Task: estimate the ML-DFT-r2SCAN result for the (Mo_As + As_Mo) defect complex in MoGaAs [Fdd2] (charge: 0).
Answer: close anti-site pair energy 3.49 eV

Task: estimate the ML-DFT-r2SCAN result for the (Al_Mg + Mg_Al) defect complex in MgAlSN [Cmcm] (charge: 0).
Answer: close anti-site pair energy 1.73 eV